Machine-learning estimates, not calculations

crystal; theory; remark; work of interfacial separation [J m-2]
film of TiGe2(010) (Fddd) on HfSi2(010) (Cmcm); ML-predicted r²SCAN+rVV10; -; 2.87
Fm-3m Rh2P(110) on F-43m SiC(110); ML-predicted r²SCAN+rVV10; this method failed a lab check: work of separation; 2.73
film of Ga2O3(01-12) (R-3c) on Sc4C3(100) (I-43d); ML-predicted r²SCAN+rVV10; -; 2.81
film of In(101) (I4/mmm) on Nb2Se(001) (C2/m); ML-predicted r²SCAN+rVV10; -; 1.02